Estimates from a network trained on simulations for real and hypothetical materials (not first-principles results):

## Ag2 Ca3 Ga2 Ru2 Y2 (F4̄3m)
ML-r2SCAN results
density of states at the Fermi level: 0.516 per eV per atom